Values estimated by a neural network for real and hypothetical materials (not first-principles results):

Crystal  Space group  Functional  Spin splitting of the valence band [meV]
C19H14Cl2O2  P-1, #2  ML-r²SCAN + SOC  0.00